Calculated results with some random noise added

According to approximate HSE06, the C-on-As substitution as a nearest neighbour of one C atom in place of a host As atom in zinc-blende AlAs has a neutral-state association energy of -1.17 eV. At the approximate HSE06 level, N on O's site next to interstitial F in monoclinic ZrO2 (P21/c) (remark: N_O–F_i(+3) can rearrange into a lower defect; the host may rearrange around N_O–F_i(+3); N_O–F_i can rearrange into a lower defect; F_i can rearrange into a lower defect) shows a binding energy (positive if they attract) (N_O(+4) + F_i(-1) → N_O–F_i(+3)) of 2.34 eV.